Neural-network predictions for materials that may not exist (not simulated directly):

## PbHf0.75Sn0.25O3/LaScO3 on Ba0.5Ca0.5TiO3(001)
an ML model of a dielectric-dependent hybrid with spin–orbit coupling results
remark: this method failed a lab check
hole barrier from the first layer into the second: 0.64 eV